The numbers that follow are not calculations or measurements: all are machine-learned estimates of what the specified method would give. Some random noise has been added.

This section concerns the scandium-manganese pair (Sc_Ge–Mn_Ge) in zinc-blende SiGe (No. 216, alloy in an ordered configuration), whose Eb (positive means attraction) for neutral pair from neutral constituents in estimated HSE06 hybrid DFT is 0.9 eV.
If you need the work of separation (relaxed separated slabs minus the joined interface, per unit area, with the impurity on its preferred side) for TeO2 (101) coated with Ag (001), with 9.3 atoms of C per square nanometre at the boundary (remark: this method failed a lab check: a work of adhesion's change between two substrates), estimated r2SCAN+rVV10 gives about 0.7 J m-2.
Our estimated r2SCAN+rVV10 estimate of the work of adhesion (energy per area to part the interface into relaxed surfaces, leaving the impurity where the energy is lower) for the In (101)/CeO2 (111) junction incorporating 3.4 B atoms per square nanometre (remark: this method failed a lab check: a work of adhesion's change between two substrates) is about 0.7 J m-2.
Based on estimated r2SCAN meta-GGA, the interfacial work of separation (both surfaces relaxed, impurity retained by the one that binds it more strongly) for Cu (001) in contact with baddeleyite-type HfO2 (-111) across an interface containing 9.2 atoms of B per square nanometre (remark: not checked against measurements) is estimated at 0.8 J m-2.
Question: For an interstitial S atom at the interface of Si (111) with an overlayer of Ni5Ga3 (relaxed from COD 1523251) (remark: an idealized interface), what is the best-site segregation energy (interface minus semiconductor interior) in estimated r2SCAN meta-GGA? Answer: about -2.39 eV.
Estimated HSE06 hybrid DFT | the Al-N pair (Al_i–N_i) in tetragonal HfSiO4 (I4_1/amd) | binding energy (neutral pair from neutral constituents, energy released on pairing) | about 5.4 eV
Here the interface segregation energy for one Mo atom in an interstitial position at the interface of LaGe (relaxed from COD 7222537) on SiGe (110) (remark: an idealized interface) is given by estimated r2SCAN meta-GGA as -1.2 eV.
Turning to Be at the Al position next to Ta at the Al position in rhombohedral AlLaO3 (R-3c), the estimated HSE06 hybrid DFT E_bind (positive means attraction) for neutral defects amounts to 4.4 eV.
The binding energy (energy released on pairing) for neutral pair from neutral constituents obtained with estimated HSE06 hybrid DFT for Mn on Ge's site next to interstitial N in zinc-blende SiGe (F-43m, an ordered alloy) is 2.2 eV.
Question: For the In (101)/TiSi-terminated Ti5Si3 (10-11) junction incorporating Mg impurities at 1.1e15 cm⁻² (remark: not checked against measurements), what is the relaxed separation work in estimated r2SCAN meta-GGA? Answer: 1.2 J m-2.
In the case of silicon-I containing an extra Sc atom between lattice sites attached to a vacancy decorated with two C on adjacent substitutional sites, the interstitial binding energy (relative to the existing neutral cluster and a distant neutral interstitial, positive if bound) from estimated HSE06 hybrid DFT is 5.76 eV.
The value we adopt for the estimated r2SCAN+rVV10 work of separation after relaxation of the Au (111)/TaSi2 (11-21) junction incorporating N at a dose of 1.4e15 cm^-2 (remark: this method has passed no lab check, and failed one on pairs that react) is about 0.92 J m-2.
The estimated r2SCAN+rVV10 functional places the relaxed work of separation (impurity left on the energetically preferred surface) for Ag (111) bonded to RuO2 (110) with 9.4 atoms of F per square nanometre in between (remark: this method has passed no lab check, and failed one on pairs that react) at 1.5 J m-2.
The predicted best-site segregation energy for an extra O atom between lattice sites where a-Ta0.8B0.2O2.3 meets Si3Ge (001) (remark: an idealized interface; a learned potential made the glass), using estimated r2SCAN meta-GGA, is about -1.2 eV.
At the estimated HSE06 hybrid DFT level, the pair binding energy (neutral defects, positive if bound) for a complex of a missing Si atom and substitutional Sn on the Si site in alpha-quartz SiO₂ is 2.06 eV.
